At the ML-r²SCAN level, Sr4In6O13 (Iba2, no. 45) shows a zero-point energy correction of 52.4 meV atom⁻¹.

According to ML-PBE0, of the electrons alone, at long wavelengths, MgHfWO6 (P312, no. 149) has a Δn of 0.144.

At the ML-r²SCAN level, NpOTe (P4/nmm) shows an absorption cross section per unit volume of a small sphere in water from 400 to 700 nm of 14.3 μm²/μm³.

At the ML-r²SCAN level, In2Ni3Ga (P63/mmc) shows a transverse wave speed cT of 2.65 km/s.